ML estimates for known or invented materials:

We ran ML-DFT (r2SCAN) on the diplatinum silicide/zinc oxide (10-10) contact and found that its interfacial energy is 0.5 J m⁻². We ran ML-DFT (r2SCAN) on the rhodium/3C-SiC (110) contact and found that its interfacial energy is 0.7 J m⁻². We ran ML-DFT (r2SCAN) on the Ti₂Pd₃/cadmium selenide (0001) contact and found that its interfacial energy is 0.2 J m⁻². We ran ML-DFT (r2SCAN) on ZrN on ZnS(001) and found that its interfacial energy is 0.7 J m⁻². When GdB6 on O-terminated diamond(111) is calculated with ML-DFT (r2SCAN), the interfacial energy is -6.7 J m⁻². When the PtGa₂/gallium nitride (000-1) contact is calculated with ML-DFT (r2SCAN), the interfacial energy is 1.5 J m⁻². When the ZrOs/zinc oxide (0001) contact is calculated with ML-DFT (r2SCAN), the interfacial energy is -1.2 J m⁻². When the titanium trialuminide/cadmium telluride (001) contact is calculated with ML-DFT (r2SCAN), the interfacial energy is 1.0 J m⁻².